These calculated values have been blurred a little, so none is exact

Compound; Symmetry; Case; Method; Remark; Result
A-lanthanum oxide; -; nitrogen–yttrium defect pair (N_O–Y_La); approximate DFT-HSE06; a level of Y_La(-1) may be missing; E_bind for E_F at the CBM (positive means attraction) 0.4 eV
bixbyite scandium oxide; -; zirconium–vacancy defect pair (Zr_Sc–Va_Sc); approximate DFT-HSE06; "the host may rearrange around Zr_Sc–v_Sc(+2); the host may rearrange around v_Sc(+1)"; E_bind for (Zr_Sc–Va_Sc)^2+ formed from Zr_Sc^+ + Va_Sc^+ (positive means attraction) -0.07 eV
monoclinic zirconia; -; fluorine–fluorine defect pair (F_O–F_i); approximate DFT-HSE06; F_O–F_i can rearrange into a lower defect; (0/−) thermodynamic transition level above the valence band edge 4.8 eV
zincblende gallium phosphide; -; indium hopping between interstitial positions, +1 charge state; approximate DFT-r2SCAN; -; barrier to long-range migration in three dimensions 1.41 eV
carbon; No. 227; germanium–carbon defect pair (Ge_C–C_i); approximate DFT-HSE06; -; E_bind for (Ge_C–C_i)^+ formed from Ge_C^0 + C_i^+ (positive means attraction) 1.1 eV
4H-silicon carbide; No. 186; magnesium–phosphorus defect pair (Mg_Si–P_Si); approximate DFT-HSE06; -; E_bind for (Mg_Si–P_Si)^0 formed from Mg_Si^- + P_Si^+ (positive means attraction) 1.02 eV
rutile tin dioxide; No. 136; fluorine–nitrogen defect pair (F_O–N_O); approximate DFT-HSE06; "F_O–N_O(+6) can rearrange into a lower defect; F_O–N_O(+6) may not be converged; F_O–N_O(+5) may not be converged; the host may rearrange around F_O–N_O(+5); the host may rearrange around F_O–N_O(+6)"; (6+/5+) thermodynamic transition level below the conduction band edge 2.72 eV
Al2O3; R-3c; N migration by the vacancy mechanism, corundum, on O's site, paired with a vacancy of O, charge +1; approximate DFT-HSE06; -; barrier to long-range migration in three dimensions 2.62 eV
zincblende indium phosphide; -; phosphorus–phosphorus defect pair (P_In–P_In); approximate DFT-HSE06; -; E_bind for neutral pair from neutral constituents (positive means attraction) 0.9 eV
rhombohedral lanthanum aluminate; No. 167; calcium–strontium defect pair (Ca_La–Sr_La); approximate DFT-HSE06; -; (−/2−) thermodynamic transition level above the valence band edge -0.07 eV
Si2N2O; Cmc21; C on N's site next to N on O's site; approximate DFT-HSE06; -; E_bind for (C_N–N_O)^- formed from C_N^0 + N_O^- (positive means attraction) -0.01 eV
IGZO; No. 10; nitrogen–tin defect pair (N_O–Sn_Ga), ordered alloy; approximate DFT-HSE06; "the host may rearrange around N_O–Sn_Ga(+3); the host may rearrange around N_O(+2)"; E_bind for (N_O–Sn_Ga)^3+ formed from N_O^2+ + Sn_Ga^+ (positive means attraction) -1.15 eV
baddeleyite-type hafnium oxide; -; scandium–yttrium defect pair (Sc_Hf–Y_Hf); approximate DFT-HSE06; -; (0/2−) thermodynamic transition level below the conduction band edge 4.51 eV
2H-molybdenum disulfide; No. 194; niobium–vacancy defect pair (Nb_Mo–Va_S); approximate DFT-HSE06; -; E_bind for (Nb_Mo–Va_S)^2- formed from Nb_Mo^- + Va_S^- (positive means attraction) -0.72 eV
diamond cubic Si; Fd-3m; interstitial C next to interstitial H; approximate DFT-HSE06; -; (+/0) thermodynamic transition level above the valence band edge 1.36 eV
magnesium oxide; No. 225; aluminum–sodium defect pair (Al_Mg–Na_Mg); approximate DFT-HSE06; -; E_bind for E_F at the VBM (positive means attraction) 0.02 eV
wurtzite gallium nitride; No. 186; carbon–lithium defect pair (C_Ga–Li_Ga); approximate DFT-HSE06; the host may rearrange around C_Ga–Li_Ga(+2); E_bind for (C_Ga–Li_Ga)^2+ formed from C_Ga^2+ + Li_Ga^0 (positive means attraction) 1.48 eV
alpha-quartz SiO2; P3221; Ga on Si's site next to Ga on Si's site; approximate DFT-HSE06; -; E_bind for (Ga_Si–Ga_Si)^0 formed from Ga_Si^0 + Ga_Si^0 (positive means attraction) 0.86 eV
zircon-type hafnium silicate; -; lanthanum–phosphorus defect pair (La_Hf–P_Si); approximate DFT-HSE06; -; E_bind for (La_Hf–P_Si)^0 formed from La_Hf^- + P_Si^+ (positive means attraction) 0.45 eV
2H-tungsten diselenide; -; nitrogen–oxygen defect pair (N_Se–O_Se); approximate DFT-HSE06; -; E_bind for E_F at midgap (positive means attraction) -0.21 eV
zincite (zinc oxide); -; sodium–sulfur defect pair (Na_Zn–S_O); approximate DFT-HSE06; "Na_Zn–S_O(+5) can rearrange into a lower defect; the host may rearrange around Na_Zn–S_O(+5); Na_Zn–S_O(+5) may not be converged; a level of Na_Zn may be missing; the host may rearrange around S_O(+2)"; E_bind for (Na_Zn–S_O)^5+ formed from Na_Zn^- + S_O^2+ + 4 h⁺ (positive means attraction) 3.75 eV
rutile titanium dioxide; -; fluorine–niobium defect pair (F_O–Nb_Ti); approximate DFT-HSE06; sensitive to the host's soft mode; (+/0) thermodynamic transition level above the valence band edge 3.5 eV
ordered Hf0.5Zr0.5O2; No. 7; oxygen divacancy (Va_O–Va_O), ordered alloy; approximate DFT-HSE06; -; (2+/+) thermodynamic transition level below the conduction band edge 1.84 eV
beta-silicon nitride; -; phosphorus–oxygen defect pair (P_Si–O_i); approximate DFT-HSE06; the host may rearrange around O_i(-2); E_bind for E_F at midgap (positive means attraction) 2.05 eV